Machine-learning estimates, not calculations

We ran ML-predicted r²SCAN+rVV10 on Ti₂O(0001) covered by VH₂(110) and found that its work of separation (WoS) is 3.9 J/m2.
We ran ML-predicted r²SCAN+rVV10 on Rh₂P(111) covered by Ti₂GaN(0001) and found that its work of separation (WoS) is 4.5 J/m2.
We ran ML-predicted r²SCAN+rVV10 on PtCoO₂(0001) covered by Hf₂Ge(101) and found that its work of separation (WoS) is 6 J/m2.
We ran ML-predicted r²SCAN+rVV10 on BAsO₄(100) covered by InBi(001) (remark: this method failed a lab check: work of separation) and found that its work of separation (WoS) is 0.3 J/m2.
When CoAl(110) covered by Ga(111) is calculated with ML-predicted r²SCAN+rVV10, the work of separation (WoS) is 3 J/m2.
We ran ML-predicted r²SCAN+rVV10 on CuAl₂(101) covered by Ti₂AlN(0001) and found that its work of separation (WoS) is 3.9 J/m2.
We ran ML-predicted r²SCAN+rVV10 on Ir₃Si(110) covered by Pt₂Si(100) and found that its work of separation (WoS) is 4.2 J/m2.
We ran ML-predicted r²SCAN+rVV10 on Pnma Pt2Ge3(201) on C2/m HgCdO2(11-1) (remark: this method failed a lab check: work of separation) and found that its work of separation (WoS) is 1.5 J/m2.
We ran ML-predicted r²SCAN+rVV10 on Pnnm CaBr2(010) on Cmcm BaPdS2(110) and found that its work of separation (WoS) is 0.4 J/m2.
When InGaZnO₄(112̄0) covered by Ag(100) is calculated with ML-predicted r²SCAN+rVV10 (remark: this method failed a lab check: work of separation), the work of separation (WoS) is 1.2 J/m2.
We ran ML-predicted r²SCAN+rVV10 on AgScO₂(112̄0) covered by NiSi(001) (remark: this method failed a lab check: work of separation) and found that its work of separation (WoS) is 1.9 J/m2.
We ran ML-predicted r²SCAN+rVV10 on NiSi(011) covered by NbP(001) and found that its work of separation (WoS) is 4 J/m2.
When a Pb(111) coating on Si₂N₂O(110) is calculated with ML-predicted r²SCAN+rVV10 (remark: this method failed its lab check), the interfacial cleavage energy is 0.9 J/m2.
When Pm-3m SrTiO3(110) on Pm-3m RbCaF3(110) is calculated with ML-predicted r²SCAN+rVV10, the work of separation (WoS) is 1.2 J/m2.
We ran ML-predicted r²SCAN+rVV10 on Xe(111) covered by cubic C(100) and found that its work of separation (WoS) is 0.5 J/m2.
We ran ML-predicted r²SCAN+rVV10 on Ti₅Si₃(101̄0) covered by NiSb₂(010) and found that its work of separation (WoS) is 2.7 J/m2.